Surrogate-model predictions

crystal	theory	remark	work of separation [J/m²]
C2/m Pt3Si(110) on R-3 CrBr3(0001)	estimated r²SCAN+rVV10	this method failed a lab check: work of separation	0.43
P-6m2 ZrTe(11-20) on Pm-3m TiIr3(110)	estimated r²SCAN+rVV10	-	3.47
YB2 (10-11)/CaMoO4 (001) interface	estimated r²SCAN+rVV10	this method failed a lab check: work of separation	1.41
Fm-3m MgO(100) on Pnnm FeAs2(010)	estimated r²SCAN+rVV10	-	0.46
YMg (100)/ZnO (11-20) interface	estimated r²SCAN+rVV10	this method failed a lab check: work of separation	3.39
HfMo2 (110)/SmSF (001) interface	estimated r²SCAN+rVV10	this method failed a lab check: work of separation	2.34
Ni3Si (110)/Nb3Al2C (110) interface	estimated r²SCAN+rVV10	-	4.76
Al4C3 (0001)/cubic PbTiO3 (100) interface	estimated r²SCAN+rVV10	-	1.62
CoAl (110)/Re (0001) interface	estimated r²SCAN+rVV10	-	4.69
La (111)–MoO2 (100) interface	estimated r²SCAN+rVV10	this method has passed no lab check, and failed one on pairs that react	2.57
Fd-3m LaPt2(110) on Fm-3m CeO2(110)	estimated r²SCAN+rVV10	this method failed a lab check: work of separation	2.33
Pt2Si3 (10-10)/YB2 (11-20) interface	estimated r²SCAN+rVV10	-	3.49
W2B (001)/YCu5 (10-10) interface	estimated r²SCAN+rVV10	-	3.85
SiTe2 (10-10)/YGe (111) interface	estimated r²SCAN+rVV10	-	1.17
Cu2CdGeTe4 (110)/CuAlS2 (101) interface	estimated r²SCAN+rVV10	-	0.63
Cr (110)–LaPO4 (001) interface	estimated r²SCAN+rVV10	this method failed a lab check: a work of adhesion's change between two substrates	1.29
hexagonal YSi2 (10-11)/InS (010) interface	estimated r²SCAN+rVV10	this method failed a lab check: work of separation	1
YPt3 (110)/hexagonal NbN (10-10) interface	estimated r²SCAN+rVV10	-	2.83
KN3 (001)/NaBr (100) interface	estimated r²SCAN+rVV10	-	0.32
TaN (11-20) (P-62m)/KCl (100) interface	estimated r²SCAN+rVV10	this method failed a lab check: work of separation	0.35
ScGe (001)/Pt2Si (101) interface	estimated r²SCAN+rVV10	-	2.7
TiAl3 (101)/La10Si8O3 (10-10) interface	estimated r²SCAN+rVV10	-	2.17
MoC (10-10)/GaAs (110) interface	estimated r²SCAN+rVV10	this method failed a lab check: work of separation	1.73
TiAlN2 (001) [rock salt (100)]/CuAlS2 (110) interface	estimated r²SCAN+rVV10	this method failed a lab check: work of separation	1.11